Calculated results with some random noise added

Crystal	Space group	Case	Functional	Remark	Result
4H-SiC	-	pair made of an Al-for-Si substitution and a Sc-for-Si substitution	approximate HSE06	-	binding energy of the complex for Fermi level in the middle of the gap (energy cost of separating the pair) -0.5 eV
bixbyite In2O3	Ia-3, cubic	pair made of a C-for-O substitution and a Ti-for-In substitution	approximate HSE06	the host may rearrange around C_O–Ti_In(+5); C_O–Ti_In(+5) may not be converged; the host may rearrange around C_O(+4)	binding energy of the complex for C_O (q = +4) + Ti_In (q = +1) → (C_O–Ti_In) (q = +5) (energy cost of separating the pair) -0.23 eV
ferroelectric orthorhombic HfO2	-	pair made of a Si-for-Hf substitution and a Ta-for-Hf substitution	approximate HSE06	some electrons of Si_Hf–Ta_Hf(-4) may be the host's own; some electrons of Si_Hf–Ta_Hf(-6) may be the host's own; Si_Hf–Ta_Hf(-6) may not be converged; the host may rearrange around Si_Hf–Ta_Hf(-6); the host may rearrange around Si_Hf–Ta_Hf(-4)	(4−/6−) thermodynamic transition level above the valence band edge 5.35 eV
zinc-blende InP	-	pair made of a Si-for-In substitution and a P vacancy	approximate HSE06	-	(2+/+) thermodynamic transition level above the valence band edge 0.97 eV
rutile TiO2	P42/mnm, tetragonal	V_Ti-mediated Al_Ti diffusion, q = -5	approximate HSE06	The guest and the vacancy have formal charges of one sign, so they may repel, and be kept together only by the definition	3D migration energy barrier E_m 1.5 eV
monoclinic ZrO2	P21/c	Ta on Zr's site next to interstitial H	approximate HSE06	-	binding energy of the complex for Ta_Zr (q = +1) + H_i (q = -1) → (Ta_Zr–H_i) (q = 0) (energy cost of separating the pair) 0.32 eV
hexagonal La2O3	P-3m1, trigonal	V_La-mediated Zr_La diffusion, q = -2	approximate HSE06	-	barrier to migration along the (0 0 1) plane 1.93 eV
diamond-cubic Ge	Fd-3m, cubic	As–vacancy pair (E center)	approximate HSE06	-	binding energy of the complex for As_Ge (q = +1) + V_Ge (q = -3) → (As_Ge–V_Ge) (q = -2) (energy cost of separating the pair) 1.19 eV
α-Al2O3	R-3c, rhombohedral	Cu interstitial defect	approximate HSE06	-	(3+/2+) thermodynamic transition level above the valence band edge 0.86 eV
diamond cubic Si	Fd-3m, cubic	pair made of a C interstitial defect and a H interstitial defect	approximate HSE06	-	(0/−) thermodynamic transition level below the conduction band edge 0.55 eV
ZrHfO4	Pc, monoclinic	pair made of a Mg-for-Hf substitution and an Y-for-Hf substitution, ordered alloy	approximate HSE06	Mg_Hf–Y_Hf can rearrange into a lower defect	(0/−) thermodynamic transition level below the conduction band edge 4.45 eV
cubic ZnSe	-	pair made of an Al-for-Zn substitution and a Cl-for-Se substitution	approximate HSE06	the host may rearrange around Al_Zn–Cl_Se(0)	(2+/0) thermodynamic transition level above the valence band edge 2.47 eV
zinc-blende AlAs	-	pair made of a C-for-As substitution and a Te-for-As substitution	approximate HSE06	-	binding energy of the complex for neutral defects (energy cost of separating the pair) 2.27 eV
alpha-GaN	-	pair made of a Zn-for-Ga substitution and a Ga vacancy	approximate HSE06	Zn_Ga–v_Ga can rearrange into a lower defect	binding energy of the complex for Zn_Ga (q = -1) + V_Ga (q = 0) → (Zn_Ga–V_Ga) (q = -1) (energy cost of separating the pair) 0.36 eV
tetragonal TiSrO3	-	pair made of a F-for-O substitution and a Mg-for-Ti substitution	approximate HSE06	sensitive to the host's soft mode; the perfect host can distort, which the reference lacks; the host may rearrange around F_O–Mg_Ti(+1)	(+/−) thermodynamic transition level above the valence band edge 0.96 eV
bixbyite Sc2O3	-	pair made of a Si-for-Sc substitution and a Si-for-Sc substitution	approximate HSE06	-	(3+/2+) thermodynamic transition level above the valence band edge 0.46 eV